These calculated values have been blurred a little, so none is exact.

The approximate r2SCAN (Ansatz, unrelaxed) prediction for the segregation energy from the bulk of substitutional In on Si site 1 of plane 3, with 4 Si nearest neighbors, in sample 3 of an amorphous Ti₀.₅₀Si₀.₅₀ contact to Si is about -1.19 eV.
We consider substitutional B on Si site 3 (2 Ti and 4 Si neighbors) in the film of the amorphous Ti₀.₃₃Si₀.₆₇/Si contact (sample 3), for which the approximate HSE06 + spin-orbit coupling shift of the electron barrier is about 0.1 eV.
Entry for the interface between In₀.₅Ga₀.₅As and the InP(001) substrate: approximate r²SCAN conduction band offset (In0.5Ga0.5As less InP) = -0.3 eV.
The short answer is that the approximate r²SCAN lowest energy found relative to the nearest pair (charge +2, 2.95 Å apart) for substitutional P paired with substitutional P in diamond (C) is -1.79 eV.
Based on approximate r²SCAN, the solute-vacancy binding energy (positive if they attract) for v_Ru-mediated In_Ru diffusion in hcp Ru is estimated at 0.54 eV.
The migration barrier (within the (0 0 1) plane) obtained with approximate r²SCAN for La migration by the interstitial mechanism in WSe2 (P63/mmc, bulk 2H, charge +3) (remark: r2SCAN's barrier changed by -0.38 eV from the smaller supercell to the larger, so it may not be converged in the cell's size) is about 1.5 eV.
Approximate HSE predicts the metastable transition level above valence band (-3/-4) for a Ge vacancy defect paired with an O vacancy defect in alpha-quartz GeO₂ (remark: the host may rearrange around v_Ge–v_O(-4); v_Ge–v_O(-4) may not be converged; v_Ge–v_O can rearrange into a lower defect) to be 5.15 eV.
With exchange and correlation described by approximate r2SCAN (VASP, unrelaxed), the segregation energy from the bulk for substitutional As on Si site 1 (6 Ti and 2 Si neighbors) in the film of the amorphous Ti₀.₅₀Si₀.₅₀/Si contact (sample 11) is -0.6 eV.
Going by approximate r²SCAN, the unrelaxed work of separation for crystalline Rh/amorphous HfO₂, with 2 interfacial O atoms per nm² (remark: a learned potential made the glass) should be 1.72 J/m².
With exchange and correlation described by approximate HSE, the segregation energy (from the interior of GaN) for the Al₀.₂₅Ga₀.₇₅N/GaN(0001) heterojunction with an interfacial As_N defect (2.85×10¹⁴/cm²) is about -0.03 eV.
Checked the approximate r2SCAN+rVV10 with HSE06 band edges hole barrier for P63/mmc Lu(10-10) on R3m BaTiO3(11-20) (remark: this method failed a lab check: a barrier's change between two metals on one substrate) and got about 2.99 eV.
The approximate r2SCAN (Ansatz, on VASP's structure) functional places the segregation energy from the bulk for substitutional Ga on Si site 7 (7 Ti and 1 Si neighbors) in the film of the amorphous Ti₀.₅₀Si₀.₅₀/Si contact (sample 15) at about -0.75 eV.
The approximate r2SCAN+rVV10 with HSE06 band edges number for the electron barrier from the lower sheet into the upper of a PtSTe/TiNBr heterobilayer (remark: unreliable, as it has next to no gap) is about 1.25 eV.
Method: approximate r2SCAN+rVV10 with HSE06 band edges; property: valence offset (film less substrate); structure: a film of CdTe(100) (F4̄3m) on Mg₃NF₃(100) (Pm3̄m); value: about 2.3 eV.
We report the approximate r²SCAN migration barrier (along [0 0 1]) for Caᵢ diffusion in rutile TiO₂ (2+ charge state) (remark: The test that the top is a first-order saddle didn't settle) as about 1.11 eV.
The approximate r²SCAN functional places the segregation energy per defect for a Σ3(112) grain boundary in Mo with O at interstitial site 1 and C at interstitial site 2, in a 2-fold supercell at about -1.5 eV.
The approximate r²SCAN upper bound on the migration barrier (in all three dimensions) for P migration by the interstitial mechanism in HfO2 (P21/c, monoclinic, charge +5) is about 3.55 eV.
